Approximate values from a learned model for materials that may not exist.

When a tetragonal PbTiO₃ (100)/CuInS₂ (110) junction is calculated with ML-r2SCAN+rVV10 with HSE06 band edges, the valence offset (film less substrate) is -1.2 eV.

We ran ML-r2SCAN on the neutral zinc vacancy (V_Zn) in Au3 Pa2 Zn1 (space group #25) (Zn-rich chemical potentials) and found that its formation energy is 1.4 eV.

When the (101̄4) surface of B4 O1 Sc3 (space group #194) is calculated with ML-r2SCAN, the work function is 3.3 eV.

We ran ML-r2SCAN on a film of Au₂Ga on AlN (0001̄) and found that its interface energy is 1.3 J/m².

We ran ML-HSE06 with spin-orbit coupling on LiBa4InSb4 (space group P21) and found that its predicted band gap is 0.9 eV.

We ran ML-r2SCAN+rVV10 on a CoSi₂ (110) contact to MoSi₂N₄ monolayer and found that its unrelaxed work of separation is 0.3 J/m².

We ran ML-r2SCAN+U on Ag1 F8 Mn1 Ni2 (space group #12) (T/K = 300) and found that its isotopically pure lattice thermal conductivity is 2.6 W/(m K).

We ran ML-r2SCAN and HSE06 on Na2 O7 Si2 Zr1 (space group #2) and found that its electronic permittivity is 2.7.

When the (0001) surface of Tl2Ca4Te5 (space group P-3m1) is calculated with ML-r2SCAN, the ionization energy is 4.1 eV.

We ran ML-PBEsol on C4 Hf1 Si5 (space group #12) and found that its formation energy is -0.2 eV per atom.

When Br6 Na1 Rb2 U1 (space group #12) is calculated with ML-HSE06, the predicted band gap is 2.8 eV.

We ran ML-r2SCAN+rVV10 on amorphous Hf61Ba22Y10Zr7 oxide (remark: a learned potential made the glass) and found that its density is 7.6 g/cm³.

We ran ML-r2SCAN on Ni6CdFeB4 (space group Cm) and found that its predicted band gap is 0.0 eV.

When monolayer ZrSe2 on Tl(0001) is calculated with ML-r2SCAN+rVV10, the unrelaxed work of separation is 0.6 J/m².

When the (010) surface of Ge1 Mg1 N6 S2 Si3 Zn3 (space group #2) is calculated with ML-r2SCAN, the ionization energy is 5.2 eV.

When In1 Mn2 Mo3 N6 (space group #63) is calculated with ML-r2SCAN, the phonon-limited resistivity at 300 K is 83 μΩ cm.